Neural-network predictions for known or invented materials:

With ML-r2SCAN+U, we obtain for CrZrSbO<sub>6</sub> in P4<sub>2</sub>nm a lead of parallel spins over the best other order of -3 meV per magnetic atom.
Calculations on Sr<sub>2</sub>MoFe<sub>3</sub> in P6<sub>3</sub>/mmc with ML-r2SCAN meta-GGA yield a lead of parallel spins over the best other order of -59 meV per magnetic atom.